Machine-learning estimates, not calculations

Within ML-estimated HSE06, the nearest-neighbour configuration of interstitial Fe and Sc on the Hf sublattice in HfO2 [Pca21] is found to have a complex binding energy with E_F at the conduction band's bottom of 0.01 eV.